compound	space group	system	functional	remark	result
FrRb3Ba4Cl12	P21/c	(001) surface	ML-r²SCAN+rVV10	-	surface energy γ 0.3 J/m²
Ta2O5-Y2O3-SiO2 glass (molar ratio 63.2:25.5:11.3)	-	-	ML-HSE06	a learned potential made the glass	predicted electronic band gap taking tail states into account 4.8 eV
interface of CdS1−xSex (x = 0.0625) with GaAs1−xSbx (x = 0.1875), coherently strained to (001)-oriented GaAs	-	-	ML-HSE06 with spin–orbit coupling	this method failed a lab check	conduction band offset (second layer relative to the first layer) 0.6 eV
ordered Sr3Sn0.125Ge0.875O5	Imm2	-	ML-r2SCAN	-	ε(0) 17
amorphous Ti76B19Co5 oxynitride with 91% N	-	-	ML-r²SCAN+rVV10	a learned potential made the glass	mass density ρ_m 4.1 g/cc
amorphous Ge24Se70Te6	-	-	ML-r2SCAN	a learned potential made the glass	static dielectric constant 9
P-1 HfZrO4(101) [baddeleyite (-101)] on Fm-3m ThO2(111), fit 2	-	-	ML-r²SCAN+rVV10 with HSE06 band edges	-	valence band offset (film relative to the substrate) 0.1 eV
TiN(001) on MgTiO3(0001)	-	-	ML-r²SCAN+rVV10	this method failed a lab check	ideal work of separation 0.9 J/m²
thallic fluoride (TlF3)	Pm-3m	-	ML-r²SCAN+rVV10	-	enthalpy of formation -1.9 eV/atom
SrO-BaO glass (43 mol% BaO, balance SrO)	-	-	ML-r²SCAN+rVV10	a learned potential made the glass	mass density ρ_m 4.9 g/cc
C2H5NaN3O4PS	P-1	paired N-on-O and O-on-N antisites, charge: 0	ML-r²SCAN+rVV10	-	antisite pair formation energy (nearby sites) 0.7 eV
Cu1 F1 Mg1 Nb1 O4	P212121	(100) surface, from the bulk band edges	ML-r2SCAN	-	ionisation energy 6.8 eV